Estimated by a model fitted to DFT

ML-predicted HSE06 gives arsenic migration by the vacancy mechanism in GaP in F-43m (zinc-blende, on P's site, paired with a vacancy of P, charge +1) an energy barrier for diffusion (excluding formation) of 2.87 eV.
ML-estimated HSE06 predicts that Mo on the Ga site paired with a Ga vacancy carrying total charge -3 in wurtzite GaN has a migration barrier of 2.6 eV.
ML-HSE06 gives a nearest-neighbor pair of interstitial potassium and interstitial hydrogen in cubic diamond (C) a binding energy for all-neutral constituents of 3.41 eV.
surrogate HSE06 gives interstitial Cl next to interstitial Na in diamond cubic Si in Fd-3m a binding energy of the complex formed via Cl_i(0) + Na_i(+1) → Cl_i–Na_i(+1) of 0.31 eV.
ML-HSE06 predicts that the 1NN complex of one Ni atom in an interstitial position with La on the W sublattice in 2H-WS2 in P63/mmc has a neutral complex dissociation energy of 1.13 eV.
ML-estimated r2SCAN predicts that Ti_Si–V_Si pair in the +4 charge state in SiC (3C) has a kinetic barrier to long-range diffusion of 5.08 eV.
surrogate HSE06 gives the Be_Al-Sc_Al pair in corundum (Al2O3) (remark: shallow levels aren't counted) a +2/+1 ionization level above the VBM of 0.32 eV.
estimated r2SCAN gives diffusing He interstitials in Rh in Fm-3m (fcc) a kinetic barrier to long-range diffusion of 0.3 eV.
ML-estimated HSE06 gives a complex of F replacing an O atom and Li on the Si site in low quartz (SiO2) a reaction energy gain for F_O(+1) + Li_Si(-2) → F_O–Li_Si(-1) of 4.38 eV.
estimated HSE06 predicts that La on O's site next to interstitial Mn in hexagonal La2O3 (remark: shallow levels aren't counted) has a depth of the -1/-2 level below the CBM of 0.72 eV.
estimated DFT-HSE06 gives vanadium at an interstitial site complexed with lithium at an interstitial site in molybdenite (MoS2) in No. 194 (remark: shallow levels aren't counted) an E(+/0) - E_VBM of 1.27 eV.
ML-HSE06 predicts that an O atom occupying an In site paired with substitutional W on the In sublattice in bixbyite In2O3 has an energy gain upon O_In(-1) + W_In(+3) → O_In–W_In(+2) of 2.1 eV.
surrogate HSE06 gives a complex of In on the B site and Sr at a B site in bulk hexagonal BN a reaction energy gain for In_B(0) + Sr_B(-1) → In_B–Sr_B(-1) of 0.6 eV.
surrogate HSE06 predicts that the nearest-neighbour pair of one Ti atom in place of a host Al atom and Na at an interstitial site in wurtzite AlN in P63mc has a fixed-charge binding energy for Ti_Al(-1) + Na_i(+1) + e⁻ → Ti_Al–Na_i(-1) of 1.21 eV.
ML-HSE06 gives substitutional Se on the As site paired with Ag occupying one Ga site at nearest-neighbour distance in zinc-blende GaAs a complex binding energy for total charge 0 of 0.68 eV.
ML-HSE06 predicts that P substituting for Ca paired with an empty F lattice site at nearest-neighbour distance in cubic CaF2 (remark: shallow levels aren't counted) has a E_C − ε(+2/0) of 3.71 eV.